Properties predicted by machine learning for known or invented materials:

ML-r2SCAN meta-GGA run on InSr in contact with a-HfSiO₄ (remark: a learned potential made the glass) finished: unrelaxed work of separation = 1.92 J/m²
ML-r2SCAN meta-GGA run on Y₃Ag in contact with a-HfO₂ (remark: a learned potential made the glass) finished: unrelaxed work of separation = 3.73 J/m²
ML-r2SCAN meta-GGA run on Ir₃Pd in contact with a-ZrO₂ (remark: a learned potential made the glass) finished: unrelaxed work of separation = 1.58 J/m²
ML-r2SCAN meta-GGA run on LaMo in contact with a-HfO₂ (remark: a learned potential made the glass) finished: unrelaxed work of separation = 2.84 J/m²
ML-r2SCAN meta-GGA run on crystalline Mo₃WN₄ in contact with a-SiO₂ (remark: a learned potential made the glass) finished: unrelaxed work of separation = 0.99 J/m²
ML-r2SCAN meta-GGA run on Y3Ru on amorphous ZrO2 (remark: a learned potential made the glass) finished: unrelaxed work of separation = 4.08 J/m²
ML-r2SCAN meta-GGA run on largely disordered Ca₃Mo in contact with a-Al₂O₃, interfacial oxygen 7 nm⁻² (remark: a learned potential made the glass) finished: unrelaxed work of separation = 2.53 J/m²
ML-r2SCAN meta-GGA run on crystalline IrC on amorphous HfSiO4 with 4.5 O/nm² between them (remark: a learned potential made the glass) finished: unrelaxed work of separation = 1.55 J/m²
ML-r2SCAN meta-GGA run on crystalline CrNb in contact with a-Al₂O₃ (remark: a learned potential made the glass) finished: unrelaxed work of separation = 3.16 J/m²
ML-r2SCAN meta-GGA run on IrSi in contact with a-HfSiO₄ (remark: a learned potential made the glass) finished: unrelaxed work of separation = 1.03 J/m²
ML-r2SCAN meta-GGA run on Pb3Ta on amorphous HfO2 (remark: a learned potential made the glass) finished: unrelaxed work of separation = 0.33 J/m²
ML-r2SCAN meta-GGA run on AuSc in contact with a-SiO₂ (remark: a learned potential made the glass) finished: unrelaxed work of separation = 2.10 J/m²
ML-r2SCAN meta-GGA run on BiNb on amorphous HfO2 (remark: a learned potential made the glass) finished: unrelaxed work of separation = 0.23 J/m²
ML-r2SCAN meta-GGA run on Ti₃Cd in contact with a-Al₂O₃, interfacial oxygen 7 nm⁻² (remark: a learned potential made the glass) finished: unrelaxed work of separation = 2.36 J/m²
ML-r2SCAN meta-GGA run on largely disordered PtZn in contact with a-Al₂O₃ (remark: a learned potential made the glass) finished: unrelaxed work of separation = 1.52 J/m²
ML-r2SCAN meta-GGA run on crystalline MoAlN₂ in contact with a-ZrO₂ (remark: a learned potential made the glass) finished: unrelaxed work of separation = 2.81 J/m²
ML-r2SCAN meta-GGA run on Hf₃Al in contact with a-HfO₂, interfacial oxygen 2 nm⁻² (remark: a learned potential made the glass) finished: unrelaxed work of separation = 3.67 J/m²
ML-r2SCAN meta-GGA run on InTi in contact with a-HfO₂, interfacial oxygen 4.5 nm⁻² (remark: a learned potential made the glass) finished: unrelaxed work of separation = 3.11 J/m²
ML-r2SCAN meta-GGA run on IrZr in contact with a-Al₂O₃, interfacial oxygen 4.5 nm⁻² (remark: a learned potential made the glass) finished: unrelaxed work of separation = 3.15 J/m²
ML-r2SCAN meta-GGA run on crystalline Sc3Ag on amorphous Al2O3 (remark: a learned potential made the glass) finished: unrelaxed work of separation = 4.32 J/m²
ML-r2SCAN meta-GGA run on Zr₃Cu in contact with a-SiO₂ (remark: a learned potential made the glass) finished: unrelaxed work of separation = 2.68 J/m²
ML-r2SCAN meta-GGA run on largely disordered Zr₃Ti in contact with a-Al₂O₃ (remark: a learned potential made the glass) finished: unrelaxed work of separation = 4.24 J/m²
ML-r2SCAN meta-GGA run on Mo₃Mn in contact with a-HfO₂, interfacial oxygen 4.5 nm⁻² (remark: a learned potential made the glass) finished: unrelaxed work of separation = 2.98 J/m²
ML-r2SCAN meta-GGA run on SnSr in contact with a-SiO₂ (remark: a learned potential made the glass) finished: unrelaxed work of separation = 1.61 J/m²